Approximate values from a learned model for known or invented materials.

[ML-r2SCAN and r2SCAN+rVV10] Cs₂AcBiS₄ (No. 10): static dielectric constant = 26
[ML-HSE06] amorphous Se₅₇Ge₃₆Sb₇ (remark: a learned potential made the glass): estimated gap without tail states = 2.0 eV
[ML-r2SCAN+rVV10] AuAl32As7P24 (Cmm2), (100) surface: surface energy = 1.0 J/m²
[ML-r2SCAN with hybrid band edges] Ti₀.₉Nb₀.₁O₂.₀₅/MoTe₂ monolayer (remark: a learned potential made the glass; this method failed a lab check): electron barrier = -0.2 eV
[ML-r2SCAN] Ti3Al4C6 (R-3m), Al and C on each other's sites, charge: 0: energy to exchange two nearby atoms = 4.5 eV
[ML-HSE06] NiCdSnS₄ (No. 74): electronic permittivity = 6.7
[ML-r2SCAN with HSE06 band edges] VSi₂ on a GaN(0001̄) substrate (remark: this method failed a lab check): electron barrier = 0.1 eV
[ML-r2SCAN] amorphous La₂O₃-SiO₂ (38.7 mol% SiO₂, balance La₂O₃) (remark: a learned potential made the glass): estimated gap with tail states = 4.1 eV